Values estimated by a neural network (not simulated directly)

ML-DFT (r2SCAN) run on ZnMgBa6Sb4O18 (R3) finished: hole mass = 4.6 m_e
ML-r2SCAN+rVV10 run on Ac9Al3ZnHgTe20 (P-1), temperature: 300 finished: mean lattice thermal conductivity with one isotope of each element at 300 K by the Boltzmann equation in r2SCAN = 0.46 W/(m K)
an ML model of the study of adsorption in HSE06 (starting from r2SCAN's structures) run on TiCdCuO4 (Imma), (101) face finished: adsorption energy of OH by HSE06 = 0.84 eV
ML-DFT (r2SCAN) run on CaPt5Sb (R-3), (10-14) surface finished: work function = 4.43 eV
ML-DFT (r2SCAN) run on barium aluminosilicate (BaAl2Si2O8) (P2_1) finished: static dielectric constant = 6.7
ML-r2SCAN+rVV10 with HSE06 band edges run on cubic MgTe2(100)/trigonal BaMg2As2(0001) junction finished: valence offset (film less substrate) = -0.42 eV
ML-r2SCAN+rVV10 run on P (R-3m), dilute Ta solute finished: heat of solution from its element = 0.61 eV
ML-DFT (r2SCAN) run on Al2GaP3 (Cc), temp. 300 K finished: isotopically pure lattice thermal conductivity = 39 W/(m K)
ML-r2SCAN with HSE06 band edges run on ordered In0.125Ga0.875N (Cm), N-on-Ga antisite (remark: further charges may be stable) finished: transition level above valence band (0/-1) = 2.13 eV
ML-r2SCAN with HSE06's shift run on Al0.64Hf0.19Ta0.1Y0.07O1.7 glass (remark: a learned potential made the glass; this method failed a lab check) finished: predicted Tauc gap = 5.27 eV
ML-r2SCAN+rVV10 run on Sr4TeSeS2 (P1) finished: mean lattice thermal conductivity with one isotope of each element at 300 K by the Boltzmann equation in r2SCAN = 3.9 W/(m K)
ML-DFT (r2SCAN) run on Au2ZnO4 (I4_1/a) finished: predicted band gap = 1.63 eV
ML-DFT (r2SCAN) run on Ir2PtKO6 (Cmmm) finished: shear modulus = 79 GPa
ML-r2SCAN+rVV10 with HSE06 band edges run on fcc Pt(100) on rhombohedral Tl2O(0001) (remark: this method failed a lab check) finished: electron barrier = -0.04 eV
ML-r2SCAN+rVV10 run on Zn0.67Zr0.26Ge0.07O1.33 glass (remark: a learned potential made the glass) finished: density = 5.45 g/cm³
ML-hybrid DFT (HSE06) run on ordered Cd0.8Zn0.2S (R3m), S self-interstitial (remark: further charges may be stable) finished: transition level above valence band (+1/0) = 0.49 eV